None of the values below was calculated or measured; each is a machine-learned estimate of what the named method would yield. Some random noise has been added.

System: the nearest-neighbour configuration of Mo substituting for Hf and one Bi atom in place of a host O atom in HfO2 (P21/c); functional: ML-HSE06; binding energy (cost of moving the two defects far apart, all species neutral): 1.5 eV.
[ML-r2SCAN+rVV10] The relaxed interfacial work of separation for Au(001) bonded to MoO2(010) (tugarinovite structure) with 1.2e15 atoms/cm² of S in between (remark: this method has passed no lab check, and failed one on pairs that react) is about 0.8 J/m2.
With ML-HSE06, the pair dissociation energy (energy needed to split the neutral pair into isolated neutral defects) for an empty O lattice site in the first coordination shell of Pd occupying one Ti site in anatase TiO2 is about 3.5 eV.
Checked the ML-r2SCAN relaxed separation work (lower of the values for leaving the impurity on the film or on the substrate) for RuAl(110)/MoC(10-10) (tungsten carbide structure) with 9.5 F atoms per square nanometre between film and substrate (remark: not checked against measurements) and got about 0.0 J/m².
With exchange and correlation described by ML-r2SCAN, the bulk-to-interface transfer energy (dopant energy at the best interface site minus that in the semiconductor) for N at an interstitial site sitting between the Gd5Si3 film and the Si(111) surface (remark: an idealized interface) is about -3.32 eV.
The short answer is that the ML-r2SCAN work of adhesion (energy per area to part the interface into relaxed surfaces, leaving the impurity where the energy is lower) for CoSi(110) (FeSi structure) coated with Mo(110), with 12.3 H atoms per square nanometre at the boundary (remark: not checked against measurements) is 1.5 J/m2.
Note on the Zn interstitial at the junction of HfGa3 and Si(110) (remark: an idealized interface): solute segregation energy (energy with the dopant at its preferred interface site less that with it in the semiconductor) with ML-r2SCAN is about -1.7 eV.
The ML-HSE06 value of the association energy (energy released on pairing, with all species neutral) for an extra Na atom between lattice sites and one Ru atom in place of a host Ge atom side by side in germanium is 1.12 eV.
Property: relaxed work of separation; system: the Zn(0001)/Ti-ended 211 MAX-type Ti2AlC(0001) boundary decorated with 1/4 ML of B (remark: this method has passed no lab check, and failed one on pairs that react); ML-r2SCAN+rVV10 value: 3.4 J/m2.
Property: pair dissociation energy (energy needed to split the neutral pair into isolated neutral defects); system: a substitutional Cr atom directly beside one As atom in place of a host Si atom in silicon; ML-HSE06 value: 2.0 eV.
The ML-HSE06 value of the binding energy (neutral pair relative to its separate neutral parts, positive if bound) for 4H-SiC containing one Sb atom in place of a host C atom and S at a site normally held by C as nearest neighbours is 0.6 eV.
Here the neutral complex binding energy for interstitial S with the H-on-N substitution as its nearest neighbour in bulk hexagonal BN is given by ML-HSE06 as about 6.41 eV.
The ML-HSE06 data give the pair dissociation energy (energy needed to split the neutral pair into isolated neutral defects) for a single Cu interstitial directly beside the Nb_Zn substitutional defect in zinc-blende ZnTe as 0.9 eV.
Going by ML-HSE06, the binding energy (separated minus paired, all defects neutral) for an interstitial C atom and a vacant Te site in adjacent positions in the zinc-blende ZnTe lattice should be about 4.1 eV.
With ML-r2SCAN, the interfacial work of separation (both surfaces relaxed, impurity retained by the one that binds it more strongly) for the Ag(111)/Al-ended Ti2AlC(0001) (211 MAX structure) junction incorporating 6.2 atoms of Cl per square nanometre (remark: not checked against measurements) is 0.5 J/m².
The dopant segregation energy that ML-r2SCAN assigns to the Te_Ge substitutional defect at the interface that Ge(001) forms with Ti3Cu4 (relaxed from COD 1525233) (remark: an idealized interface) is -2.5 eV.
Next is Sn(100) in contact with Sc-ended aluminium diboride-type ScB2(0001) across an interface containing B at 1 monolayer coverage (remark: this method has passed no lab check, and failed one on pairs that react), where ML-r2SCAN+rVV10 puts the interfacial work of separation at 1.73 J/m2.
